Estimates for ideal, clean interfaces

Pd (111)/Fe2O3 (01-12) interface / ML-estimated r2SCAN+rVV10 (remark: this method failed a lab check: work of separation) / work of separation: 1.8 J/m²
TaMoN (001)/Nb2GaC (0001) interface / ML-estimated r2SCAN+rVV10 / work of separation: 3.21 J/m²
Nb3Te (100)/cubic ZrO2 (110) interface / ML-estimated r2SCAN+rVV10 (remark: this method failed a lab check: work of separation) / work of separation: 2.6 J/m²
WC (10-10)/V8N (100) interface / ML-estimated r2SCAN+rVV10 / work of separation: 6.93 J/m²
LiZnP (110)/YSF (10-10) interface / ML-estimated r2SCAN+rVV10 / work of separation: 0.77 J/m²
Im-3m V(111) on Cmcm V2B3(111) / ML-estimated r2SCAN+rVV10 / work of separation: 4.99 J/m²
Mo-terminated Mo3Si (001) with a Zr (0001) overlayer / ML-estimated r2SCAN+rVV10 (remark: this method has passed no lab check, and failed one on pairs that react) / work of separation: 4.1 J/m²
KTaO3 (110)/SnTe (110) interface / ML-estimated r2SCAN+rVV10 / work of separation: 0.51 J/m²
MgCu2 (100)/NbC (100) interface / ML-estimated r2SCAN+rVV10 / work of separation: 2.26 J/m²
NaTaO3 (001) with a Zr (0001) overlayer / ML-estimated r2SCAN+rVV10 (remark: this method failed a lab check: a work of adhesion's change between two substrates) / work of separation: 2.3 J/m²
Pm-3m Ti3InN(100) on Fm-3m NaI(100) / ML-estimated r2SCAN+rVV10 (remark: this method failed a lab check: work of separation) / work of separation: 0.37 J/m²
Sn (100)/CuS2 (110) interface / ML-estimated r2SCAN+rVV10 / work of separation: 0.88 J/m²
Ti5Si3 (10-11)/TaB (111) interface / ML-estimated r2SCAN+rVV10 / work of separation: 4.69 J/m²
Pm-3m Ti3AlC(111) on Pnma Cr3C(010) / ML-estimated r2SCAN+rVV10 / work of separation: 5.85 J/m²
RuAl(110) on PtSi(111) (MnP structure) / ML-estimated r2SCAN+rVV10 (remark: this method has passed no lab check, and failed one on pairs that react) / work of separation: 3.62 J/m²
ScAl3 (100)/TiC (100) interface / ML-estimated r2SCAN+rVV10 / work of separation: 2.39 J/m²
Sr (0001)/K3P (10-10) interface / ML-estimated r2SCAN+rVV10 (remark: this method failed a lab check: work of separation) / work of separation: 0.33 J/m²
YP (100)/Si2N2O (110) interface / ML-estimated r2SCAN+rVV10 (remark: this method failed a lab check: work of separation) / work of separation: 1.14 J/m²
Al(111) on Sr-ended SrMoO3(001) (cubic perovskite structure) / ML-estimated r2SCAN+rVV10 (remark: this method has passed no lab check, and failed one on pairs that react) / work of separation: 1.03 J/m²
P-6m2 NbN(10-10) on R-3m Bi2Te2S(0001) / ML-estimated r2SCAN+rVV10 (remark: this method failed a lab check: work of separation) / work of separation: 0.35 J/m²
AlAs (111)A/Ba2NF (0001) interface / ML-estimated r2SCAN+rVV10 / work of separation: 1.34 J/m²
AlF3 (0001)/BaCu2Se2 (001) interface / ML-estimated r2SCAN+rVV10 / work of separation: 0.98 J/m²
Zr (0001)/Co2MnGe (110) interface / ML-estimated r2SCAN+rVV10 / work of separation: 4.26 J/m²
Pm-3m SmRh(111) on Pm-3m BaMoO3(111) / ML-estimated r2SCAN+rVV10 / work of separation: 3.25 J/m²